# ML estimates for possibly hypothetical materials (not first-principles results)

| Crystal | Space group | Theory | Effective mass of electrons [m₀] |
|---|---|---|---|
| C₁₂H₆Br₂Cu₂FeP₈ | C2/c, monoclinic | ML-r2SCAN+rVV10 | 5.3 |
| ZrMgN₂ | R3m, rhombohedral | ML-r2SCAN, without spin-orbit coupling, over all directions | 0.57 |